Estimates, from a fitted model

Each compound, then its ML-estimated enthalpy of formation ΔH_f [eV per atom]
ScClO is -3.34
GdS2 is -1.96
GaClO is -1.89
RbZnI₃ is -1.16
Na₆Br₄O is -1.74
DyInO₃ is -2.92
ZrTa₂ is -0.05
MnCo is -0.15